Surrogate-model predictions for possibly hypothetical materials

[ML-DFT-r2SCAN] Pd8Ti17P4 [I4_1/a, tetragonal]: predicted band gap = 0.00 eV